Estimates for ideal, clean interfaces

When Al(110) on top of Ta3AlC2(0001) is calculated with ML-r2SCAN+rVV10, the work of separation is 3.63 J/m². When F-43m AlSb(111)B on R-3m B(10-11) is calculated with ML-r2SCAN+rVV10, the work of separation is 1.99 J/m². We ran ML-r2SCAN+rVV10 on NdCuS2(001) on top of hexagonal CdSe(10-10) and found that its work of separation is 0.64 J/m². When ZrSi2(021) on top of Hf3AlN(001) is calculated with ML-r2SCAN+rVV10, the work of separation is 2.98 J/m². When Fm-3m Co(110) on I-42d CuBS2(101) is calculated with ML-r2SCAN+rVV10 (remark: this method failed a lab check: work of separation), the work of separation is 2.27 J/m². When R-3c TeO3(01-12) on R-3c InF3(10-11) is calculated with ML-r2SCAN+rVV10, the work of separation is 1.9 J/m². We ran ML-r2SCAN+rVV10 on Pnma SrRuO3(010) on P6/mmm NbAu2(11-20) and found that its work of separation is 3.08 J/m². We ran ML-r2SCAN+rVV10 on Ca(111) on top of RbHoO2(10-14) (remark: this method failed a lab check: work of separation) and found that its work of separation is 1.01 J/m².